Surrogate-model predictions for possibly hypothetical materials.

[ML-r2SCAN shifted to the HSE06 gap] AsO₃Tl (#148): refractive index at 589 nm = 2.13
[ML-r2SCAN+rVV10 shifted to the HSE06 gap] W(PO4)2 (P-3m1): refractive index at 589 nm = 2.08
[ML-r2SCAN shifted to the HSE06 gap] O₉P₃Y (#9): refractive index at 589 nm = 1.56
[ML-r2SCAN shifted to the HSE06 gap + SOC] ITeY (#129): refractive index at 589 nm = 2.91